Estimates, from a fitted model

# ML-estimated C44 [gigapascals]
LiBrO₃ is 18.0
Si₂B is 99
PbMg₀.₆₆Nb₀.₃₄O₃ is 64
Mo3Sb6.23Te0.77 is 70
K₅Mg₃CuF₁₃ is 30.9
Mg₀.₉₈Li₀.₀₂ (P6₃/mmc) is 17.0
Ca₄SbPO is 37.6
SmV₂FeO₈ is 43.8